formula  functional  energy per unit interface area [J/m2]
Ge (111)/Ni₂P interface  ML-r2SCAN  0.65
Ge (111)/ScAg₄ interface  ML-r2SCAN  0.27
InGaAs₂ (110)/Gd₃Si₅ interface  ML-r2SCAN  -0.13
Si (100)/PtAl₂ interface, with interfacial Ti  ML-r2SCAN  0.81
diamond (111)/Rh interface  ML-r2SCAN  3.33
TaRh3 on GaN(000-1)  ML-r2SCAN  1.74
RuB2 on GaN(10-10)  ML-r2SCAN  1.85
CdTe (001)/PtGe interface  ML-r2SCAN  0.78
N-terminated diamond (111)/Nb₃Te interface  ML-r2SCAN  4.21
In₂AsP (001)/CrIr interface  ML-r2SCAN  0.97
InAs (100)/CrB interface  ML-r2SCAN  2.07
AlGaSb₂ (110)/NiSi₂ interface  ML-r2SCAN  0.83